Ir₂CoReO₆ (space group #14)
functional: ML-r2SCAN+U
rigidity modulus: 88 GPa

Na₃Au₃Bi₂ (space group #166)
functional: ML-r2SCAN+rVV10
rigidity modulus: 14 GPa

HfAg12GeSe2O16 (space group I41/amd)
functional: ML-r²SCAN
rigidity modulus: 22 GPa

In3SbAsP (space group Cm)
functional: ML-r2SCAN+rVV10
rigidity modulus: 27 GPa